Rough figures, taken from calculations and perturbed at random.

Evaluating the electron Schottky barrier shift Δφ_Bn for P for Ge in the film (site 11, with 6 Ti and 2 Si as neighbours) at a contact of amorphous Ti0.50(Si,Ge)0.50 on Si0.5Ge0.5, sample 10 with approximate r²SCAN (VASP, relaxed, force limit: 0.1, k points: 4) gives about -0.03 eV.
Our approximate HSE06 hybrid DFT estimate of the metastable (+2/+1) CTL below the CBM for the point defect v_{O} in zircon-type HfSiO₄ is about 3.5 eV.
With the approximate r2SCAN meta-GGA functional, the E_b (positive if bound) for C_{O}[−1] + v_{O}[0] → (C_{O}–v_{O})[−1] for the C_{O}–v_{O} pair in corundum (Al₂O₃) works out to 0.0 eV.
Property: segregation energy per point defect; system: the S-doped Ru (10-12) GB (substitutional, tight site); approximate r2SCAN meta-GGA value: -1.80 eV.
In the approximate HSE06 hybrid DFT description of As in place of Ge or Si at the interface of Si0.5Ge0.5 on Ge(001) (1.55×10¹⁴ per cm²) (remark: the alloy is an ordered stand-in), the energy change on moving the impurity from the main interface site to a substitutional site in the germanium interior is about 0.2 eV.
Note on Al in a void on the film side of the a-Ti₀.₅₀(Si,Ge)0.50/Si₀.₅Ge₀.₅ interface (sample 12, site 1, coordinated by 1 Ti, 2 Ge and 2 Si): electron Schottky barrier shift Δφ_Bn with approximate r²SCAN (VASP, relaxed) is -0.4 eV.
For reference, the approximate HSE06 hybrid DFT E_b (positive if bound) for E_F at the CBM for the Al_{Zr}–Si_{Zr} pair in baddeleyite (ZrO₂) (remark: some electrons of Si_Zr(-2) may be the host's own) is -0.09 eV.
For the single-vacancy formation energy for the Pd–vacancy pair moving on the Ti sublattice in hexagonal Ti (P6₃/mmc, hcp), the approximate r2SCAN meta-GGA value is about 2.42 eV.
